Estimates, from a fitted model

# ML-estimated band gap E_g [eV]; ML-estimated bulk modulus [GPa]; ML-estimated electronic permittivity; ML-estimated volume per atom [Å³ per atom]; ML-estimated thermal conductivity κ [W/(m K)]
Ag₄.₄Cr₀.₆TeO₆ = 1.31 98 5.6 13.68 1.14
CuV₂Ba₂S₈ = 1.01 39.0 6.7 23.1 0.88
CoTl₄Sb₂F₁₂ = 3.16 27.3 3.07 17.81 0.58
Cd₁₂Hf₁₇B₈S₅₈ = 2.24 60 6.6 20.8 1.11
RbYSiO4 = 6.70 86 2.95 14.83 2.15
K3Ba3LaI12 = 4.04 14.6 3.63 44.1 0.427
TaTi₂O₅ = 0.11 187 7.7 11.34 3.26
Al₃Tm₉Nd₄S₂₄ = 2.42 77 6.5 21.6 1.06
Ga1.04Sb0.96Te0.03 = 0.70 56 14.3 28.5 17.6
K₃Fe₃P₃.₃V₀.₇H₂O₁₇ = 2.24 63 3.17 12.43 2.79
RbAsSe₆ = 1.79 13.7 6.4 29.5 0.61
ErFeBi₂O₆ = 1.93 94 5.6 13.98 1.74
Zn0.78Fe0.22S = 2.57 71 5.5 19.83 4.84
tetragonal CuGa₂NaS₄ [I-42d, No. 122] = 2.69 64 5.1 20.5 2.29
GeS₅Sr₃ = 3.11 43.2 4.81 25.0 1.18
LaW₀.₉₄Mo₀.₀₆N₃ = 1.28 162 10.9 13.08 5.6
SnCrCa₂Te₆ = 0.25 33.9 11.8 29.9 0.67
NaLaO3 = 4.13 74 3.44 14.38 1.81
CsPbBr1.7Cl1.3 [Pnma] = 2.58 17.2 3.83 36.6 0.307
Al₀.₁₉Sn₀.₈₁O₂ = 4.15 217 3.82 11.21 22.7
AgTb₂RbSe₄ = 1.75 46.8 6.1 27.2 1.11
Nd2CdS4 = 2.36 70 5.8 25.4 1.90
TlRbSe₂ = 1.66 19.5 6.1 31.1 0.61
Cd₀.₈₆Zn₀.₁₄S = 2.54 62 5.2 24.3 5.6
Ba₂H₃Cl = 3.06 30.9 3.86 20.8 2.19
GaNb₂K₃Se₁₁ = 1.57 21.0 6.0 28.0 0.76
NbKSeO₆ = 3.54 42.6 3.37 15.41 1.98
As₂BeSn = 1.20 70 10.9 21.8 11.1
CoTiSe₃ = 0.21 49.9 19.0 19.32 2.21
PtRb₂Br₂F₄ = 2.18 16.8 2.75 22.3 0.77
CdGa1.84Al0.16O4 = 3.64 177 3.67 11.42 6.0
AgNbK₂Se₄ = 2.15 17.9 4.90 30.4 0.79